Estimated by a model fitted to DFT

Crystal & Space group & Case & Functional & Pair binding energy for neutral defects (positive means attraction) [eV] \\
\hline
polar orthorhombic HfO₂ & Pca2₁, orthorhombic & pair made of Mo on the Hf site and Zr on the Hf site & estimated HSE & -0.01 \\